Formula; Space group; Method; Result
potassium hexachlorotungstate(V) (KWCl6); No. 15; ML-r2SCAN+U+rVV10; hole mass 7.4 m_e
Sm3Pd2Ge3; Cmcm; ML-r2SCAN; plasma frequency 2.44 eV